A fitted model's guesses for materials that may not exist (not calculations)

Crystal  Symmetry  Theory  Re(ε) at 633 nm
La3Mg3Al8  Immm, orthorhombic  ML-DFT (r2SCAN)  -3.0
Mg3GaB4  Amm2, orthorhombic  ML-DFT (r2SCAN)  -4.0
Sr3Pd4Ge2Ga2  Immm  ML-DFT (r2SCAN)  -6.0
MgPt2Fe3  C2/c, monoclinic  ML-DFT (r2SCAN)  -5.6
Mo3Pd2P  P4132, cubic  ML-DFT (r2SCAN)  -0.1
Ni2NbCu  Fm-3m, cubic  ML-DFT (r2SCAN)  12.5
Ta4Nb5Co  P4/mmm  ML-DFT (r2SCAN)  -6.0
YMgRhAu  Pm, monoclinic  ML-DFT (r2SCAN)  -5.6
Ti4Zn2O  Fd-3m, cubic  ML-DFT (r2SCAN)  4.1
Ca2Mg6Zn5Co3Pt3  P4/nmm, tetragonal  ML-DFT (r2SCAN)  -10.4
AgAuPb  P63/mmc  ML-DFT (r2SCAN)  -16.3
Sr2Pd3GeSn4  P-4m2, tetragonal  ML-DFT (r2SCAN)  -7.9
Ba9Sn3P2  P-3m1, trigonal  ML-DFT (r2SCAN)  8.0
CaMg3ScPt4  P4mm, tetragonal  ML-DFT (r2SCAN)  -12.1
PdGa3  P42/mnm, tetragonal  ML-DFT (r2SCAN)  -5.3
BaHf3In3GaAu  I4mm, tetragonal  ML-DFT (r2SCAN)  2.6
ordered Sc2SbTe0.5Se0.5  P2/m, monoclinic  ML-DFT (r2SCAN)  5.8
Zr2Mo3Ru  I41/amd  ML-DFT (r2SCAN)  -2.4
Rh2NiZn8  Immm, orthorhombic  ML-DFT (r2SCAN)  -6.1
Y2Au7Ga12  P-3, trigonal  ML-DFT (r2SCAN)  -12.1
Y3Ir3Ag  Cmcm, orthorhombic  ML-DFT (r2SCAN)  1.1
V2Ga2Cu2Ni9Ir9  P4/mmm, tetragonal  ML-DFT (r2SCAN)  -11.0
V24Fe3Si2Rh  P63/mmc, hexagonal  ML-DFT (r2SCAN)  -5.4
CaLi2P3  P-3m1, trigonal  ML-r2SCAN+rVV10  3.3
TiInAl  P63/mmc, hexagonal  ML-DFT (r2SCAN)  3.5
AlZnSn  Cmmm, orthorhombic  ML-DFT (r2SCAN)  -42.3
Cu2Au5Ga3  P-4m2, tetragonal  ML-DFT (r2SCAN)  -17.6
Ca3Rh2Au  P4/mmm, tetragonal  ML-DFT (r2SCAN)  -10.7
CaCu3Zr2  Cmcm, orthorhombic  ML-DFT (r2SCAN)  -4.0
Nb3Ti13  Amm2, orthorhombic  ML-DFT (r2SCAN)  -2.2
Ca4CoCu6Ge8Rh  P-4m2, tetragonal  ML-DFT (r2SCAN)  -9.2
BaCoFe2  Cmcm  ML-DFT (r2SCAN)  0.5